Approximate values from a learned model for possibly hypothetical materials (not calculations):

Compound  Space group  Case  Functional  Remark  Result
CaFeBiH  P4/nmm  (102) surface  ML-r²SCAN  -  WF 3.64 eV
PrMg2 (110) grown on Cu3TaS4 (110), coincidence cell 2  -  -  ML-r²SCAN+rVV10  this method failed a lab check  work of separation W_sep 1.75 J m⁻²
TaF5  P63/mmc  -  ML-r²SCAN+rVV10  -  modulus of rigidity (G) 12.2 GPa
trigonal Ni2RhZn6 intermetallic  P-3m1  -  ML-r²SCAN  -  ħω_p 5.45 eV
triclinic C8H8Ag2N4O5Se  P-1  -  ML-r²SCAN+rVV10  -  effective mass of a hole (m*_h) 7.2 m₀
tetragonal Cu3RePt4 intermetallic  I4/mmm  -  ML-HSE  -  estimated band gap E_g 0.00 eV
monoclinic Ga4SiSe7  Pc  -  ML-r²SCAN+rVV10  -  CBM effective mass 0.34 m₀
Pd3TiS4  P-43m  -  ML-r²SCAN+rVV10  -  ħω_p 2.24 eV
HfGe2 contact to Si (110), with interfacial Ag  -  -  ML-r²SCAN  -  interface energy per unit area 0.90 J m⁻²
trigonal InAlTe2ICl  P3m1  -  ML-r²SCAN+rVV10  -  bulk modulus K 18.8 GPa
monoclinic strontium titanium oxide Sr2Ti3O8  C2/m  -  ML-HSE06, on the structure from r²SCAN  -  HSE06 electronic dielectric constant 4.08
orthorhombic zirconium ruthenium fluoride ZrRuF8  Cccm  -  ML-r²SCAN+rVV10  -  effective mass of a hole (m*_h) 16.2 m₀
cubic strontium silver bismuth nitride Sr13Ag2Bi3N4  Pm-3m  -  ML-GGA-PBEsol  -  modulus of rigidity (G) 30.0 GPa
orthorhombic yttrium hafnium niobium oxide YHfNbO6  Pna2_1  -  ML-HSE  -  ε(0) 24.3
monoclinic ReNi3BiP3O12  P2_1  -  ML-r²SCAN  -  formation energy from the elements -1.80 eV per atom
tetragonal barium difluoride (BaF2)  P4_2/mnm  F self-interstitial  ML-r²SCAN with HSE06 band edges  further charges may be stable  (+/0) level relative to the valence band maximum 0.56 eV